Output of a DFT surrogate for known or invented materials:

[ML-r2SCAN+rVV10] platinum digermanide (110) on top of tantalum hemicarbide (0001), fit 2 (remark: this method failed a lab check): W_sep = 3.60 J/m²
[ML-r2SCAN+rVV10] erbium antimonide (100) on top of AlGaN₂ (100) [wurtzite (11-20)] (remark: this method failed a lab check): W_sep = 1.19 J/m²
[ML-r2SCAN+rVV10] Mg₄Nb₂O₉ (0001) on top of zirconium dichloride (0001) (remark: this method failed a lab check): W_sep = 0.40 J/m²
[ML-r2SCAN+rVV10] P63/mmc WS2(0001) on R-3m CdCN2(01-12) (remark: this method failed a lab check): W_sep = 0.36 J/m²